Learned estimates of DFT results for possibly hypothetical materials.

amorphous La2O3-Ta2O5-HfO2-SiO2 (27.9 mol% HfO2, 17.1 mol% SiO2 and 14 mol% Ta2O5, balance La2O3); ML-r2SCAN meta-GGA (remark: a learned potential made the glass); static dielectric constant: 20.5
Zr0.89Ga0.06Ti0.05O1.97 glass; ML-r2SCAN meta-GGA (remark: a learned potential made the glass); static dielectric constant: 23.4
H37Ni25Si38 glass (2.341 g/cc); ML-r2SCAN meta-GGA (remark: a learned potential made the glass); static dielectric constant: 15.0
Si0.57Ga0.43O1.785 glass; ML-r2SCAN meta-GGA (remark: a learned potential made the glass); static dielectric constant: 6.00
LaYNbOxNy glass (La:Y:Nb = 64:22:14, O:N = 54:46); ML-r2SCAN meta-GGA (remark: a learned potential made the glass); static dielectric constant: 26.7
amorphous B59W20Al15P6 oxynitride with 38% N; ML-r2SCAN meta-GGA (remark: a learned potential made the glass); static dielectric constant: 6.88
BiOxNy glass (O:N = 57:43); ML-r2SCAN meta-GGA (remark: a learned potential made the glass); static dielectric constant: 28.1
W0.56Sr0.44O2.12 glass; ML-r2SCAN meta-GGA (remark: a learned potential made the glass); static dielectric constant: 10.4